Estimates from a network trained on simulations for materials that may not exist

ML-HSE06 + spin-orbit coupling predicts that Zn0.1875Mg0.8125Se/InP on GaAs(110) (remark: this method failed a lab check) has a conduction-band offset (InP minus Zn0.1875Mg0.8125Se) of -0.47 eV.
ML-HSE06 + spin-orbit coupling gives the In0.25Al0.125Ga0.625As/In0.625Al0.375As heterojunction on a (001) In0.5Ga0.5As substrate (remark: this method failed a lab check) a conduction-band offset (In0.625Al0.375As minus In0.25Al0.125Ga0.625As) of 0.13 eV.
ML-HSE06 + spin-orbit coupling gives the Si0.09375Ge0.90625/Si0.8125Ge0.0625Sn0.125 heterojunction on a (001) Si substrate (remark: this method failed a lab check) a conduction-band offset (Si0.8125Ge0.0625Sn0.125 minus Si0.09375Ge0.90625) of -0.36 eV.
ML-HSE06 + spin-orbit coupling predicts that GaAs0.0625P0.9375/GaP on Al0.8125Ga0.1875As(001) (remark: this method failed a lab check) has a conduction-band offset (GaP minus GaAs0.0625P0.9375) of -0.02 eV.
ML-HSE06 + spin-orbit coupling predicts that the In0.5Ga0.5As0.5625P0.4375/indium phosphide heterojunction on a (001) InAs substrate (remark: this method failed a lab check) has a conduction-band offset (InP minus In0.5Ga0.5As0.5625P0.4375) of 0.17 eV.
ML-HSE06 + spin-orbit coupling gives AlSb/InAs0.125P0.875 on GaSb(001) (remark: this method failed a lab check) a conduction-band offset (InAs0.125P0.875 minus AlSb) of -1.02 eV.
ML-HSE06 + spin-orbit coupling gives the In0.125Al0.5Ga0.375N/gallium nitride heterojunction on a (0001) AlN substrate (remark: this method failed a lab check) a conduction-band offset (GaN minus In0.125Al0.5Ga0.375N) of -0.11 eV.
ML-HSE06 + spin-orbit coupling gives the AlP0.875Sb0.125/GaAs0.8125Sb0.1875 heterojunction on a (001) AlAs0.9375P0.0625 substrate (remark: this method failed a lab check) a conduction-band offset (GaAs0.8125Sb0.1875 minus AlP0.875Sb0.125) of 0.27 eV.
ML-HSE06 + spin-orbit coupling predicts that the InAs0.0625P0.9375/In0.25Al0.75P0.5Sb0.5 heterojunction on a (110) GaP substrate (remark: this method failed a lab check) has a conduction-band offset (In0.25Al0.75P0.5Sb0.5 minus InAs0.0625P0.9375) of -0.03 eV.
ML-HSE06 + spin-orbit coupling gives the GaAs0.5Sb0.5/indium phosphide heterojunction on a (001) Al0.6875Ga0.3125P substrate (remark: this method failed a lab check) a conduction-band offset (InP minus GaAs0.5Sb0.5) of -0.25 eV.
ML-HSE06 + spin-orbit coupling predicts that the In0.5Ga0.5P/In0.5625Ga0.4375P heterojunction on a (001) In0.3125Al0.6875As substrate (remark: this method failed a lab check) has a conduction-band offset (In0.5625Ga0.4375P minus In0.5Ga0.5P) of -0.04 eV.
ML-HSE06 + spin-orbit coupling gives the In0.875Ga0.125As/GaAs0.5Sb0.5 heterojunction on a (001) In0.25Al0.75As substrate (remark: this method failed a lab check) a conduction-band offset (GaAs0.5Sb0.5 minus In0.875Ga0.125As) of 0.71 eV.